Estimates for ideal, clean interfaces

formula; theory; remark; result
OsP2(101)/BiOBr(001); ML-r²SCAN+rVV10; -; work of separation (WoS) 0.25 J/m2
bcc W(100)/Cr5B3(101); ML-r²SCAN+rVV10; -; work of separation (WoS) 6.12 J/m2
Co2AlSi2(11-20)/AlF3(10-14); ML-r²SCAN+rVV10; this method failed a lab check: work of separation; work of separation (WoS) 0.53 J/m2
R-3m HgIn(01-12) on R-3m RbTmS2(10-14); ML-r²SCAN+rVV10; this method failed a lab check: work of separation; work of separation (WoS) 0.72 J/m2
HfW2(110)/HfB12(100); ML-r²SCAN+rVV10; -; work of separation (WoS) 5.82 J/m2
Ta-terminated TaN(0001) (tungsten carbide structure)–Ca(001) interface; ML-r²SCAN+rVV10; this method has passed no lab check, and failed one on pairs that react; interfacial cleavage energy 2.49 J/m2
Si(100)/HfSe2(0001); ML-r²SCAN+rVV10; -; work of separation (WoS) 0.4 J/m2
tetragonal HfO2(100)/rhombohedral Al2O3(01-12); ML-r²SCAN+rVV10; -; work of separation (WoS) 2.03 J/m2
Pbam Ru5Si3(110) on Pnma Sb2Se3(100); ML-r²SCAN+rVV10; this method failed a lab check: work of separation; work of separation (WoS) 2.22 J/m2
ZrB2(0001)/Ba3V2O8(0001); ML-r²SCAN+rVV10; this method failed a lab check: work of separation; work of separation (WoS) 0.44 J/m2
Pm-3m YZn(111) on P63/mmc Pt2Si3(0001); ML-r²SCAN+rVV10; -; work of separation (WoS) 3.16 J/m2
CuGaSe2(101)/MgCl2(0001); ML-r²SCAN+rVV10; -; work of separation (WoS) 0.15 J/m2